ML-r²SCAN+rVV10 predicts that In4GaN5 (indium gallium nitride) (Imm2) has a bulk modulus B0 of 152 GPa.

ML-r2SCAN gives Ba2InN (Cmcm) a bulk modulus B0 of 29.6 GPa.